Compound; Method; Barrier height Φ_Bn [eV]
rock salt-structured CaO(110)–Ta(110) interface; ML-r²SCAN+rVV10 with HSE06 band edges; 1.19
scheelite-structured CaMoO4(001)–Ag(111) interface; ML-r²SCAN+rVV10 with HSE06 band edges; 0.58
Li(110) on Si-ended La2SiO5(010) (X1 oxyorthosilicate structure); ML-r²SCAN+rVV10 with HSE06 band edges; 1.06
NiAl(110) on Zr-ended SrZrO3(010) (orthorhombic perovskite structure); ML-r²SCAN+rVV10 with HSE06 band edges; 1.87
wolframite-structured InTaO4(010)–Ir(111) interface; ML-r²SCAN+rVV10 with HSE06 band edges; 2.03
antifluorite-structured Na2O(110)–Ni(001) interface; ML-r²SCAN+rVV10 with HSE06 band edges; 0.70
fluorite-structured CeO2(110)–Ba(110) interface; ML-r²SCAN+rVV10 with HSE06 band edges; 0.59
lithium metasilicate-structured Li2SiO3(100)–Pd(111) interface; ML-r²SCAN+rVV10 with HSE06 band edges; 4.01
rock salt-structured KCl(001)–Ir(001) interface; ML-r²SCAN+rVV10 with HSE06 band edges; 3.19
Pb-terminated tetragonal perovskite-structured PbTiO3(100)–Ru(0001) interface; ML-r²SCAN+rVV10 with HSE06 band edges; 1.05
scheelite-structured CaWO4(001)–Ag(001) interface; ML-r²SCAN+rVV10 with HSE06 band edges; 0.98
ZrO2(001) (baddeleyite type)–Ti(0001) interface; ML-r²SCAN+rVV10 with HSE06 band edges; 0.83